Q: What does ML-DFT (r2SCAN) give for CsSe8Ta5 [Fd-3]?
A: The shear modulus is 39 GPa.

Q: What does ML-DFT (r2SCAN) give for the (100) surface of Zr5O2 [C2/c]?
A: The work function is 3.2 eV.

Task: estimate the ML-r2SCAN+D4 result for the (01-1) surface of Na4W5S20 [P1].
Answer: ionization potential 5.1 eV

Task: estimate the ML-DFT (r2SCAN) result for a-Zn0.42Se0.58 (remark: a learned potential made the glass).
Answer: static dielectric constant 12

Task: estimate the ML-DFT (r2SCAN) result for a neutral N vacancy in Hf15Sn5N19 [Fm-3m] (N-rich).
Answer: defect formation energy 0.9 eV

Q: What does ML-DFT (r2SCAN) give for crystalline Zr3VN4 on amorphous ZrO2 (remark: a learned potential made the glass)?
A: The unrelaxed work of separation is 2.5 J/m².

Q: What does ML-r2SCAN+rVV10 give for PbSb2F12 [C2]?
A: The mean electron mass is 1.1 electron masses.

Q: What does ML-r2SCAN+U give for Sn3CrF7 [P4/mbm] (remark: without LO-TO splitting)?
A: The top optical phonon is 518 cm⁻¹.

Q: What does ML-r2SCAN+rVV10 give for a-Hf0.96Si0.04O2 (remark: a learned potential made the glass)?
A: The density is 9.3 g/cm³.

Q: What does ML-DFT (r2SCAN) give for the (130) face of AuCs [Cmcm]?
A: The surface energy is 0.2 J/m².

Q: What does ML-DFT (r2SCAN) give for C3Sn [Pm-3n] (300 K)?
A: The isotopically pure lattice thermal conductivity is 9 W/(m K).

Q: What does ML-DFT (PBEsol) give for GaSi23 [Pm-3n]?
A: The bulk modulus is 83 GPa.

Task: estimate the ML-DFT (r2SCAN) result for Mn in dilute solid solution in La [P6_3/mmc].
Answer: heat of solution from its element 0.6 eV

Q: What does ML-r2SCAN with HSE06's shift give for a-CaTiOxNy (Ca:Ti = 51:49, O:N = 63:37) (remark: a learned potential made the glass; this method failed a lab check)?
A: The estimated Tauc gap is 3.5 eV.

Q: What does ML-DFT (r2SCAN) give for Ir5La8Ni [I-4]?
A: The plasma frequency is 2.1 eV.

Q: What does ML-DFT (r2SCAN) give for BCa2Ir2Si2 [C2/m]?
A: The energy of formation is -0.8 eV per atom.

Task: estimate the ML-HSE06 with spin–orbit coupling result for the junction between Al0.0625Ga0.9375As0.125Sb0.875 and Ga0.3125Al0.6875Sb grown on GaAs0.0625Sb0.9375(001) (remark: this method failed a lab check).
Answer: electron barrier from the first layer into the second 0.5 eV

Q: What does ML-DFT (r2SCAN) give for Ti2Mn4NiAl3 [R-3m]?
A: The plasma frequency is 2.7 eV.

Task: estimate the ML-r2SCAN+rVV10 with HSE06 band edges result for an Au(111) coating on Ca-terminated CaSnO3(010).
Answer: electron barrier 1.6 eV

Q: What does ML-r2SCAN+rVV10 with HSE06 band edges give for a substitutional fluorine impurity at the selenium site (F_Se) in Pd3Rb2Se4 [Fddd] (growth conditions giving the lowest defect formation energy) (remark: further charges may be stable)?
A: The formation energy with Fermi level in mid gap is 2.1 eV.

Task: estimate the ML-r2SCAN+rVV10 with HSE06 band edges result for a TiAl(101) coating on Si2N2O(110).
Answer: electron barrier 3.7 eV

Q: What does ML-DFT (r2SCAN) give for the (001) face of AgSiZr2 [P4/n]?
A: The surface energy is 1.6 J/m².

Q: What does ML-DFT (r2SCAN) give for KH [P63/mmc]?
A: The electronic permittivity by r2SCAN is 2.5.

Q: What does ML-DFT (r2SCAN) give for SiO2/HfO2 (amorphous, oxide dipole layer with Po/Te = 75/25) (remark: a learned potential made the glass; this method failed a lab check; the HfO2 is largely crystalline)?
A: The threshold shift is -0.89 V.

Q: What does ML-DFT (r2SCAN) give for a-Ti0.52Ge0.37Hf0.11O2 (remark: a learned potential made the glass)?
A: The static dielectric constant is 16.

Q: What does ML-DFT (r2SCAN) give for H solute in Ir at 450 K?
A: The free energy of segregation to grain boundaries is -0.6 eV.

Task: estimate the ML-DFT (r2SCAN) result for CuNiSe2 [P3m1].
Answer: bulk modulus 84 GPa

Task: estimate the ML-DFT (r2SCAN) result for Mn in dilute solid solution in Ir [Im-3m].
Answer: heat of solution from its element -1.0 eV

Task: estimate the ML-DFT (r2SCAN) result for the (010) surface of C19H13N5O2 [Cc].
Answer: surface energy 0.1 J/m²

Q: What does ML-hybrid DFT (HSE06) give for CuSc3O5 [Pbam]?
A: The estimated band gap is 3.5 eV.

Task: estimate the ML-DD-RSH-CAM result for a substitutional silicon impurity at the antimony site (Si_Sb) in LaSbSrTe [R3m] (remark: further charges may be stable).
Answer: transition level above valence band (0/-1) 0.3 eV

Task: estimate the ML-DFT (r2SCAN) result for Bi15Ca8MnO32 [C2/m].
Answer: shear modulus 24 GPa